crystal & space group & functional & predicted energy gap [eV] \\
\hline
CuAl2S4 & I-42m & ML-vdW-DF3-opt2 & 0.00 \\